Task: estimate the ML-r2SCAN+rVV10 result for LaTbIn5Ag2Ru (Immm).
Answer: average volume per atom 23 Å^3/atom

Task: estimate the ML-DFT (r2SCAN) result for La11Al27SbIr11 (P1).
Answer: average volume per atom 20 Å^3/atom

Task: estimate the ML-r2SCAN+rVV10 result for AuIn5Se8 (C2).
Answer: average volume per atom 28 Å^3/atom

Task: estimate the ML-DFT (r2SCAN) result for La15YSi24O72 (P1).
Answer: average volume per atom 14 Å^3/atom